formula & space group & case & method & remark & result \\
\hline
C4H12ORe & C2/c & - & ML-r²SCAN & - & static relative permittivity 3.93 \\
RbErZnSe3 & Cmcm & Mg on Er's site & an ML model of the study of a defect (r²SCAN+rVV10, against HSE06's band edges, with one trapped carrier's self-interaction removed) & further charges may be stable & defect formation energy for a midgap Fermi level, minimized over the allowed atomic chemical potentials -0.24 eV \\
BiOC & I4/mmm, #139 & - & ML-r²SCAN & - & static relative permittivity 33.4 \\
SrCaTeSe & Pmmn & - & ML-r²SCAN+rVV10 & - & electron effective mass m* 0.40 m_0 \\
BaGeMn & C2/c, #15 & - & ML-HSE06 + SOC & - & electron effective mass m* 0.47 m_0 \\
interface between RuAl (110) and ZnO (10$\bar{1}$0) & - & - & ML-r²SCAN+rVV10 with HSE06 band edges & - & Φ$_{Bn}$ -0.01 eV \\
HfCrC$_{2}$(10$\bar{1}$4) surface & R$\bar{3}$m, #166 & - & an ML model of the study of adsorption in HSE06 (starting from r²SCAN+rVV10's structures) & - & energy of hydrogen adsorption with the Heyd–Scuseria–Ernzerhof (HSE06) functional -0.62 eV \\
Eu/AlN (000$\bar{1}$) Schottky junction & - & - & ML-r²SCAN with HSE06 band edges & this method failed a lab check & Φ$_{Bn}$ 2.74 eV \\
monolayer ZrSe3 on RhTe2 & - & - & ML-r²SCAN+rVV10 & - & unrelaxed work of adhesion 0.34 J/m2 \\
Cu$_{2}$TiSe$_{3}$ & C2/m, #12 & Cl-on-Se substitution & ML-r²SCAN with HSE06 band edges & further charges may be stable & (1+/0) defect level above the top of the valence band 0.68 eV \\
Nd$_{2}$O$_{3}$ (0001) [P$\bar{3}$m1]/InP (110) [F$\bar{4}$3m] stack & - & - & ML-r²SCAN+rVV10 with HSE06 band edges & 4f levels left out & valence band offset of Nd$_{2}$O$_{3}$ with respect to InP -2.01 eV \\
Zr$_{2}$NbC$_{3}$ & Pnma, #62 & - & ML-r²SCAN, from the Fermi surface & - & average plasma frequency 4.65 eV \\
Ba$_{3}$LaRu$_{2}$O$_{9}$ & P6$_{3}$/mmc, #194 & - & ML-r²SCAN & - & estimated VBM–CBM gap 0.53 eV \\
Ho (10$\bar{1}$0) [P6$_{3}$/mmc] on a SrS (100) [Fm$\bar{3}$m] substrate & - & - & ML-r²SCAN+rVV10 with HSE06 band edges & this method failed a lab check; 4f levels left out & Φ$_{Bn}$ 0.19 eV \\
Sc4In6Ge3Se9 & P21 & C on In's site & ML-r²SCAN with HSE06 band edges & further charges may be stable & (1+/0) defect level above the top of the valence band 0.33 eV \\
NpHf3B6 & I41/amd & - & ML-r²SCAN & - & estimated VBM–CBM gap 0.00 eV \\
Fr$_{2}$KNa$_{4}$PaP$_{4}$ & P3m1, #156 & - & ML-HSE & - & estimated VBM–CBM gap 1.63 eV \\
La2Y5ScSi9Pd3 & I4/m & - & ML-r²SCAN & - & estimated VBM–CBM gap 0.00 eV \\
ScSb$_{3}$Te$_{6}$ & R$\bar{3}$m, #166 & Br-on-Te substitution & ML-HSE & further charges may be stable & (0/1−) defect level above the top of the valence band 0.91 eV \\
K$_{3}$BaCu$_{7}$S$_{6}$ & C2/m, #12 & Cu vacancy & ML-HSE & further charges may be stable & (1+/0) defect level above the top of the valence band 0.01 eV \\
zirconium diantimonide (ZrSb$_{2}$) & Pnnm, #58 & (1 0 0) face & ML-r²SCAN+rVV10 & - & electron work function 4.46 eV \\
Nb$_{3}$In/N-terminated diamond (001) Schottky junction & - & - & ML-r²SCAN with HSE06 band edges & this method failed a lab check & Φ$_{Bn}$ 3.47 eV \\
MgTi$_{5}$O$_{11}$ & Cmc2$_{1}$, #36 & O vacancy (V$_\text{O}$) diffusion, ion charge: -2, path: the easiest & ML-r²SCAN on a learned potential's paths & - & barrier height for migration 0.81 eV \\
P$_{2}$IrAu$_{3}$Si$_{4}$ & C2/m, #12 & - & ML-r²SCAN & - & bare plasma frequency ω$_{pl}$ 3.14 eV \\
C12H21NO3S & P21 & C on H's site & ML-r²SCAN with HSE06 band edges & further charges may be stable & (0/1−) defect level above the top of the valence band 3.88 eV \\
BaCa$_{2}$H$_{6}$ & P4/nmm, #129 & - & ML-r²SCAN & - & r2SCAN electronic dielectric constant 3.94 \\
MnCo$_{3}$(1 1 1) surface & Pm$\bar{3}$m, #221 & - & ML-r²SCAN & - & ΔE_H$_{2}$O* (r2SCAN) -0.64 eV \\
Ca$_{5}$Pt$_{2}$O$_{9}$ & P321, #150 & Cl-on-O substitution & ML-r²SCAN with HSE06 band edges & further charges may be stable & (1+/0) defect level above the top of the valence band 1.80 eV \\
Cu$_{2}$In$_{3}$Sn & Fmm2, #42 & - & ML-r²SCAN & - & bulk modulus 72 GPa \\
Mn2Nb21V6Cr & P-1 & - & ML-r²SCAN & - & bare plasma frequency ω$_{pl}$ 3.56 eV \\
FeIn2GaO6 & R3 & - & ML-r²SCAN & - & electron effective mass m* 5.6 m_0 \\
MoO(AsO$_{4}$) & P4/n, #85 & (0 0 1) face, from the bulk band edges & ML-r²SCAN+U+rVV10 & - & ionization potential (IP) 7.53 eV \\